Machine-learning estimates, not calculations

- Co2MnSn(100)/FePt(101) stack: ML-predicted r2SCAN+rVV10 interface separation energy 4.03 J m-2
- Ba2ZnAs2(010)/Ba2SnO4(001) stack: ML-predicted r2SCAN+rVV10 interface separation energy 0.5 J m-2
- Pm-3m Sr3SnO(100) on P-3m1 CaMg2As2(0001): ML-predicted r2SCAN+rVV10 (remark: this method failed a lab check: work of separation) interface separation energy 1.07 J m-2
- KLaTe2(10-14)/Ca3SnO(100) stack: ML-predicted r2SCAN+rVV10 interface separation energy 0.95 J m-2
- Pmmn Cu3Al(001) on R-3m NaTmS2(0001): ML-predicted r2SCAN+rVV10 (remark: this method failed a lab check: work of separation) interface separation energy 0.55 J m-2
- Sr(111) on top of YAlO3(100): ML-predicted r2SCAN+rVV10 (remark: this method failed a lab check: a work of adhesion's change between two substrates) work of interfacial separation per unit area 1.06 J m-2
- Ca(111)/MgCl2(0001) stack: ML-predicted r2SCAN+rVV10 (remark: this method failed a lab check: work of separation) interface separation energy 0.22 J m-2
- Zn(0001)/MgTe(10-10) stack: ML-predicted r2SCAN+rVV10 (remark: this method failed a lab check: work of separation) interface separation energy 0.63 J m-2